Machine-learning estimates, not calculations

ML-estimated hybrid DFT (HSE06) run on ZB GaAs, pair made of an iron interstitial and substitutional zirconium on the gallium site (remark: shallow levels aren't counted) finished: trap level Et − Ev (2+/+) = 0.4 eV
ML-hybrid DFT (HSE06) run on 2H-MoS₂, pair made of a manganese interstitial and a hydrogen interstitial finished: pairing energy for neutral pair from neutral constituents (energy cost of separating the pair) = 1.63 eV
ML-estimated hybrid DFT (HSE06) run on 4H-SiC (P6₃mc, no. 186), pair made of a nickel interstitial and substitutional sulfur on the carbon site finished: pairing energy for neutral pair from neutral constituents (energy cost of separating the pair) = 1.01 eV
surrogate hybrid DFT (HSE06) run on zinc-blende ZnSe, pair made of a cobalt interstitial and substitutional calcium on the zinc site (remark: shallow levels aren't counted) finished: trap level Et − Ev (2+/+) = 0.4 eV
ML-hybrid DFT (HSE06) run on monoclinic InGaZnO₄ (P2/m, no. 10), pair made of antisite indium on the oxygen sublattice and substitutional boron on the indium site, compositionally ordered alloy finished: pairing energy for neutral pair from neutral constituents (energy cost of separating the pair) = 1.95 eV
estimated hybrid DFT (HSE06) run on wurtzite GaN (P6₃mc, no. 186), pair made of substitutional yttrium on the gallium site and substitutional iron on the gallium site finished: pairing energy for EF at the CBM (energy cost of separating the pair) = 0.13 eV
estimated hybrid DFT (HSE06) run on SnO (P4/nmm), Ti migration by the interstitial mechanism, tetragonal, charge +4 finished: migration barrier = 1.09 eV
estimated hybrid DFT (HSE06) run on quartz (SiO₂) (P3₂21, no. 154), pair made of a nitrogen interstitial and substitutional copper on the silicon site (remark: shallow levels aren't counted) finished: trap depth Ec − Et (−/2−) = 3.03 eV
ML-estimated hybrid DFT (HSE06) run on bixbyite In₂O₃, pair made of substitutional lithium on the indium site and substitutional carbon on the oxygen site finished: pairing energy for EF at the CBM (energy cost of separating the pair) = 3.45 eV
ML-estimated hybrid DFT (HSE06) run on beta-Ga₂O₃, pair made of a lithium interstitial and substitutional silicon on the gallium site finished: pairing energy for (Si_{Ga}-Liᵢ)²⁺ formed from Si_{Ga}⁺ + Liᵢ⁺ (energy cost of separating the pair) = -0.36 eV
estimated hybrid DFT (HSE06) run on diamond cubic Si (Fd3̄m, no. 227), pair made of substitutional platinum and substitutional silver (remark: shallow levels aren't counted) finished: trap depth Ec − Et (+/0) = 0.84 eV
ML-predicted DFT (r2SCAN) run on diamond-cubic C (Fd3̄m, no. 227), migration of the silver interstitial, 1- charge state finished: migration barrier = 5.17 eV
surrogate hybrid DFT (HSE06) run on zinc-blende Si₀.₅Ge₀.₅ (F4̄3m, no. 216), pair made of a copper interstitial and substitutional boron on the silicon site, compositionally ordered alloy finished: pairing energy for neutral pair from neutral constituents (energy cost of separating the pair) = 1.61 eV
estimated DFT (r2SCAN) run on rock-salt ZrN (Fm3̄m, no. 225), vacancy-mediated chlorine diffusion on the nitrogen sublattice finished: migration barrier = 3.56 eV
ML-estimated DFT (r2SCAN) run on La2O3 (P-3m1), P migration by the vacancy mechanism, hexagonal, on La's site, paired with a vacancy of La, charge -1 finished: migration barrier = 2.36 eV
ML-hybrid DFT (HSE06) run on α-Al₂O₃, pair made of substitutional tellurium on the oxygen site and substitutional beryllium on the aluminum site (remark: shallow levels aren't counted) finished: trap level Et − Ev (5+/3+) = 0.33 eV